Surrogate-model predictions

Calculations on a vacant Hf site with substitutional Sn on the Hf site as its nearest neighbour in HfO2 (Pca21) with ML-HSE06 (remark: shallow levels aren't counted) yield a transition level above valence band (-4/-6) of 5.18 eV.